Estimated by a model fitted to DFT

We ran estimated DFT-HSE06 on a nearest-neighbor Mg_{Si}–Siᵢ pair in 4H-carborundum and found that its E_bind (energy released on pairing) for Mg_{Si}⁻² + Siᵢ⁰ → (Mg_{Si}-Siᵢ)⁻² is 1.14 eV.